Estimated by a model fitted to DFT

With surrogate r2SCAN+rVV10, we obtain for P4/mmm MnPd(110) on Pnma SnS(100) (remark: this method failed a lab check: work of separation) an ideal work of separation (W_sep) of 1.29 J m-2.